1. Y2CuGe3 (Pmm2): ML-DFT (r2SCAN) ρλ product along the best axis 16 ×10⁻¹⁶ Ω m²
2. Ba3Nb9Ag4Sb2 (I-42m, tetragonal): ML-DFT (r2SCAN) ρλ product along the best axis 22 ×10⁻¹⁶ Ω m²
3. SrGaAg (P6_3/mmc, hexagonal): ML-DFT (r2SCAN) ρλ product along the best axis 13 ×10⁻¹⁶ Ω m²
4. Fe2IrCaN (P4/mmm): ML-DFT (r2SCAN) ρλ product along the best axis 17 ×10⁻¹⁶ Ω m²
5. Sr2Pd4SnPt3 (P-4m2, tetragonal): ML-r2SCAN+rVV10 ρλ product along the best axis 17 ×10⁻¹⁶ Ω m²
6. Y8Co2CuPd3 (I4mm, tetragonal): ML-DFT (r2SCAN) ρλ product along the best axis 22 ×10⁻¹⁶ Ω m²
7. Fe4AuPd (Cmmm): ML-DFT (r2SCAN) ρλ product along the best axis 9 ×10⁻¹⁶ Ω m²
8. Pt7ZnP2 (I4/mmm): ML-DFT (r2SCAN) ρλ product along the best axis 14 ×10⁻¹⁶ Ω m²